Neural-network predictions for real and hypothetical materials (not simulated directly):

compound; space group; method; size of the spin polarisation at Fermi level [%]
RuRhP; Pnma; ML-r2SCAN meta-GGA; 3.7